Pm-3m NdZn (110) contact to Fm-3m Mg2Ge (111); ML-r²SCAN+rVV10 with HSE06 band edges (remark: this method failed a lab check; 4f levels left out); electron barrier -0.04 eV